Surrogate-model predictions for possibly hypothetical materials:

Zr₆FeAl₂/4H-SiC(0001) Schottky contact by ML-DFT (r2SCAN) -> interface energy E_int 1.21 J m-2
Rh₂Si/c-BN(110) Schottky contact by ML-DFT (r2SCAN) -> interface energy E_int 3.85 J m-2
Nb₄N₅/SiGe(100) Schottky contact by ML-DFT (r2SCAN) -> interface energy E_int 1.60 J m-2
TaRh₃/F-terminated diamond(100) Schottky contact by ML-DFT (r2SCAN) -> interface energy E_int -1.60 J m-2
Fe on 3C-SiC(110) by ML-DFT (r2SCAN) -> interface energy E_int 4.24 J m-2
PtGe/6H-SiC(0001) Schottky contact by ML-DFT (r2SCAN) -> interface energy E_int 1.16 J m-2
NbGe₂/AlN(0001) Schottky contact by ML-DFT (r2SCAN) -> interface energy E_int 2.40 J m-2
ErPt₂/InAlAs₂(001) Schottky contact by ML-DFT (r2SCAN) -> interface energy E_int 0.46 J m-2
Nb3In on AlGaN2(10-10) by ML-DFT (r2SCAN) -> interface energy E_int 1.10 J m-2
PtSb/Ge(100) Schottky contact by ML-DFT (r2SCAN) -> interface energy E_int 0.45 J m-2
RuAl on c-BN(110) by ML-DFT (r2SCAN) -> interface energy E_int 3.82 J m-2
Ni₃Al/CdTe(110) Schottky contact by ML-DFT (r2SCAN) -> interface energy E_int 1.28 J m-2
PtGa2 on AlGaSb2(001) by ML-DFT (r2SCAN) -> interface energy E_int 0.58 J m-2
V₃Pt/4H-SiC(0001) Schottky contact by ML-DFT (r2SCAN) -> interface energy E_int 1.76 J m-2
ErAu/InAs(100) Schottky contact by ML-DFT (r2SCAN) -> interface energy E_int -0.36 J m-2
ScH₂/Ge(100) Schottky contact by ML-DFT (r2SCAN) -> interface energy E_int 0.58 J m-2
CoSi₂/N-terminated diamond(111) Schottky contact by ML-DFT (r2SCAN) -> interface energy E_int 4.83 J m-2
Ta₂Ni/O-terminated diamond(100) Schottky contact by ML-DFT (r2SCAN) -> interface energy E_int -3.64 J m-2
V₃Sb/β-Ga₂O₃(2̄01) Schottky contact by ML-DFT (r2SCAN) -> interface energy E_int -0.50 J m-2
Ta/AlN(101̄0) Schottky contact by ML-DFT (r2SCAN) -> interface energy E_int 2.11 J m-2
Pt2Si on Ge(111) by ML-DFT (r2SCAN) -> interface energy E_int 0.49 J m-2
InP₃/Ge(110) Schottky contact by ML-DFT (r2SCAN) -> interface energy E_int 0.67 J m-2
Pt3Si on BeTe(001) by ML-DFT (r2SCAN) -> interface energy E_int 0.66 J m-2
Hf₂Si/In₂AsP(001) Schottky contact by ML-DFT (r2SCAN) -> interface energy E_int 0.23 J m-2
WNi₄/InAlP₂(110) Schottky contact by ML-DFT (r2SCAN) -> interface energy E_int 0.44 J m-2
ScSi/ZnO(101̄0) Schottky contact by ML-DFT (r2SCAN) -> interface energy E_int -3.08 J m-2
Ti3AlC2 on AlGaN2(0001) by ML-DFT (r2SCAN) -> interface energy E_int -2.17 J m-2
Pt₇Cu/In₂AsP(110) Schottky contact by ML-DFT (r2SCAN) -> interface energy E_int -0.28 J m-2
ScGa/AlN(0001̄) Schottky contact by ML-DFT (r2SCAN) -> interface energy E_int 1.52 J m-2
Ti₅Si₃/ZnO(0001̄) Schottky contact by ML-DFT (r2SCAN) -> interface energy E_int -2.13 J m-2
Er₃Si₅/CdS(101̄0) Schottky contact by ML-DFT (r2SCAN) -> interface energy E_int -0.98 J m-2
Sb/InAlP₂(110) Schottky contact by ML-DFT (r2SCAN) -> interface energy E_int 0.61 J m-2